Task: estimate the ML-r²SCAN+rVV10 on a learned potential's paths result for migration of the potassium vacancy in K$_{2}$Cu$_{2}$ThTe$_{4}$ in No. 12 (ion charge: 3, path: the easiest).
Answer: migration energy 0.66 eV

Task: estimate the ML-DFT-r2SCAN result for Si$_{2}$Cu$_{3}$Mg$_{3}$ in No. 12.
Answer: ΔH$_{f}$ -0.12 eV atom⁻¹

Task: estimate the ML-DFT-r2SCAN result for Sr$_{2}$GeSe$_{4}$ in No. 40.
Answer: average LTC at room temperature excluding isotope scattering, from r2SCAN Boltzmann transport calculations 0.54 W/mK

Q: What does ML-r²SCAN+U give for BiMn$_{8}$Si$_{10}$O$_{30}$ in No. 1?
A: The conduction-band effective mass is 4.3 m_e.

Q: What does ML-DFT-r2SCAN give for HfNbBi$_{4}$Sb$_{3}$O$_{18}$ in No. 123?
A: The shear modulus is 89 GPa.

Task: estimate the ML-DFT-r2SCAN result for PaB2C in Pmm2.
Answer: α$_{V}$/3 at room temperature 5.6 ×10⁻⁶ K⁻¹

Task: estimate the ML-r²SCAN+rVV10 result for a-Sn-Ge-Te (33 at.% Ge and 9 at.% Te, balance Sn) (remark: a learned potential made the glass).
Answer: E 50.3 GPa

Q: What does ML-r²SCANh give for Hf$_{3}$(CN$_{2}$)Cl$_{10}$ in No. 12?
A: The static dielectric constant is 5.74.